# Neural-network predictions for known or invented materials

ML-r2SCAN predicts that Tl₃In in contact with Al₂O₃ (remark: a learned potential made the glass) has a unrelaxed work of separation of 0.3 J/m².
ML-r2SCAN gives crystalline Zr₃Zn in contact with Al₂O₃ (remark: a learned potential made the glass) a unrelaxed work of separation of 3.5 J/m².